Machine-learning estimates, not calculations

Q: What does ML-predicted DFT-HSE06 give for a pair made of a vanadium interstitial and a substitutional Y impurity at the Hf site in monoclinic HfO2?
A: The Eb for (Y_Hf–vanadium_i)^- formed from Y_Hf^- + vanadium_i^0 (energy cost of separating the pair) is 0.23 eV.